Neural-network predictions for real and hypothetical materials (not simulated directly)

With ML-r2SCAN+rVV10, we obtain for a (1 0 1)-oriented surface of Hf<sub>3</sub>Sr<sub>2</sub>S<sub>8</sub> [C2/m] a valence band maximum below the vacuum level of 6.0 eV.

Calculations on the (10-1) surface of CuMoO4 [P-1] with ML-r2SCAN+U yield a valence band maximum below the vacuum level of 7.6 eV.

Calculations on a (1 0 -2)-oriented surface of Na<sub>4</sub>GeTeSe<sub>3</sub> [P2<sub>1</sub>] with ML-r2SCAN+rVV10 yield a valence band maximum below the vacuum level of 4.6 eV.

Calculations on a (0 0 1)-oriented surface of C<sub>18</sub>H<sub>28</sub>CoN<sub>6</sub>O<sub>12</sub> [P-1] with ML-r2SCAN+rVV10 yield a valence band maximum below the vacuum level of 4.7 eV.

With ML-r2SCAN meta-GGA, we obtain for the (010) surface of AsNdO4 [C2/c] (remark: 4f levels left out) a valence band maximum below the vacuum level of 7.5 eV.

With ML-r2SCAN meta-GGA, we obtain for a (0 1 0)-oriented surface of ZrHf<sub>3</sub>Po<sub>2</sub>N<sub>4</sub> [Cmcm] a valence band maximum below the vacuum level of 4.8 eV.

With ML-r2SCAN meta-GGA, we obtain for a (1 0 0)-oriented surface of VNaK<sub>2</sub>O<sub>4</sub> [C2/m] a valence band maximum below the vacuum level of 4.5 eV.

With ML-r2SCAN+rVV10, we obtain for the (110) surface of MgGeSO6 [P42nm] a valence band maximum below the vacuum level of 7.8 eV.

With ML-DFT (PBEsol), we obtain for a (0 0 1)-oriented surface of Al<sub>5</sub>GaBa<sub>4</sub>SeO<sub>16</sub> [I-4m2] a valence band maximum below the vacuum level of 4.6 eV.

With ML-r2SCAN meta-GGA, we obtain for a (1 1 0)-oriented surface of CuBC<sub>4</sub>N<sub>4</sub> (copper(I) tetracyanoborate) [P-43m] a valence band maximum below the vacuum level of 7.3 eV.

With ML-r2SCAN meta-GGA, we obtain for the (100) surface of BaB4O7 [Pnma] a valence band maximum below the vacuum level of 5.4 eV.

With ML-r2SCAN meta-GGA, we obtain for the (0001) surface of Sr3P6O6N8 [P-3] a valence band maximum below the vacuum level of 4.3 eV.

Calculations on a (1 1 1)-oriented surface of Cs<sub>2</sub>CI [Pbam] with ML-r2SCAN meta-GGA yield a valence band maximum below the vacuum level of 3.8 eV.

With ML-r2SCAN meta-GGA, we obtain for the (10-11) surface of KInW2O8 [P-3m1] a valence band maximum below the vacuum level of 7.3 eV.

With ML-r2SCAN+rVV10, we obtain for a (1 0 0)-oriented surface of Pb<sub>9</sub>O<sub>4</sub>Br<sub>10</sub> [P4/n] a valence band maximum below the vacuum level of 6.6 eV.

Calculations on a (2 0 1)-oriented surface of Ta<sub>3</sub>TlO<sub>8</sub> [Cmmm] with ML-r2SCAN+rVV10 yield a valence band maximum below the vacuum level of 6.8 eV.

With ML-r2SCAN+U+rVV10, we obtain for a (11-20)-oriented surface of RhNi<sub>3</sub>Y<sub>3</sub>Ca<sub>9</sub>O<sub>18</sub> [P-31m] a valence band maximum below the vacuum level of 3.6 eV.

Calculations on a (1 1 2)-oriented surface of La<sub>2</sub>S·5H<sub>2</sub>O [Cmcm] with ML-r2SCAN+rVV10 yield a valence band maximum below the vacuum level of 5.2 eV.

With ML-r2SCAN meta-GGA, we obtain for a (0 1 0)-oriented surface of YSbO<sub>4</sub> [C2/c] a valence band maximum below the vacuum level of 7.9 eV.

With ML-r2SCAN meta-GGA, we obtain for the (0001) surface of Rb2U(PO4)2 [P-3] a valence band maximum below the vacuum level of 2.8 eV.

With ML-r2SCAN meta-GGA, we obtain for a (1 0 0)-oriented surface of ReTi<sub>3</sub>O<sub>8</sub> [P2/m] a valence band maximum below the vacuum level of 5.8 eV.

Calculations on a (10-10)-oriented surface of Ca(OH)Cl (calcium hydroxide chloride) [P6<sub>3</sub>mc] with ML-r2SCAN meta-GGA yield a valence band maximum below the vacuum level of 7.1 eV.

Calculations on the (001) surface of Ba5Au2O8 [I4/mmm] with ML-r2SCAN+rVV10 yield a valence band maximum below the vacuum level of 3.2 eV.

With ML-r2SCAN+rVV10, we obtain for a (11-20)-oriented surface of BeCd<sub>4</sub>Te<sub>5</sub> [R3m] a valence band maximum below the vacuum level of 5.5 eV.